Estimated by a model fitted to DFT

[estimated HSE06] monoclinic HfO2 (space group P21/c), K on the Hf sublattice adjacent to Cu occupying one Hf site: binding energy (positive if they attract) (between neutral defects) = 1.97 eV
[ML-predicted HSE06] zinc-blende GaAs, As interstitial with a single Zn atom replacing Ga as its nearest neighbour: energy gain upon Zn_Ga(-1) + As_i(+2) → Zn_Ga–As_i(+1) = 0.97 eV
[estimated HSE06] 3C-GaP, P on Ga's site next to Ta on Ga's site: binding energy, neutral complex from neutral partners = 0.6 eV
[ML-HSE06] zinc-blende ZnS (space group F-43m), vacancy of S next to interstitial Fe: neutral binding energy = 1.19 eV
[ML-estimated HSE06] bixbyite In2O3 (space group Ia-3), Cl in place of one O atom paired with Ti at an In site: binding energy with pair and constituents neutral = -0.38 eV
[ML-predicted HSE06] 4H-SiC, Mg-on-Si substitution adjacent to S at a site normally held by Si: binding energy for Mg_Si(-1) + S_Si(+2) → Mg_Si–S_Si(+1) = 1.38 eV
[ML-predicted HSE06] BN (space group F-43m), single N vacancy paired with a single Nb atom replacing B at nearest-neighbour distance: energy released by the reaction Nb_B(0) + v_N(-1) → Nb_B–v_N(-1) = 5.69 eV
[estimated HSE06] wurtzite BeO, Te on O's site next to Y on Be's site: complex binding energy, Te_O(0) + Y_Be(+1) → Te_O–Y_Be(+1) = 0.78 eV
[ML-predicted HSE06] wurtzite GaN, O_N-Y_Ga complex: binding energy associated with O_N(+1) + Y_Ga(0) → O_N–Y_Ga(+1) = 0.45 eV
[ML-estimated HSE06] wurtzite AlN, single Co interstitial directly beside the B-on-Al substitution: association energy for B_Al(0) + Co_i(-1) → B_Al–Co_i(-1) = 1.21 eV
[ML-estimated HSE06] zinc-blende AlAs, Ge-on-Al substitution adjacent to Ga on the Al sublattice: binding energy associated with Ga_Al(0) + Ge_Al(+1) → Ga_Al–Ge_Al(+1) = 0.02 eV
[estimated HSE06] low quartz (SiO2), extra, interstitial silicon atom beside a sodium interstitial: E_B (neutral) = 3.08 eV